Estimated by a model fitted to DFT

| compound | space group | case | method | migration barrier [eV] |
|---|---|---|---|---|
| Ru | #194 | Cd–vacancy pair moving on the Ru sublattice, hcp | surrogate DFT (r2SCAN) | 2.47 |
| Al₂O₃ | #12 | Mn interstitial migration, θ-phase, q=+3 | surrogate DFT (r2SCAN) | 0.97 |
| GeO₂ | #152 | C interstitial migration, α-quartz, q=0 | ML-predicted DFT (r2SCAN) | 2.2 |
| Y₂O₃ | #206 | N interstitial migration, bixbyite, q=+3 | surrogate hybrid DFT (HSE06) | 1.06 |
| SnO₂ | #136 | Ba–vacancy pair moving on the Sn sublattice, rutile, q=-6 | estimated DFT (r2SCAN) | 2.95 |
| HfSiO₄ | #141 | As–vacancy pair moving on the O sublattice, zircon-type, q=-1 | estimated DFT (r2SCAN) | 3.92 |
| AlN | P63mc | As migration by the interstitial mechanism, wurtzite, charge +3 | ML-predicted hybrid DFT (HSE06) | 1.64 |
| CdTe | F-43m | Sn migration by the interstitial mechanism, zinc-blende, charge +2 | surrogate DFT (r2SCAN) | 0.9 |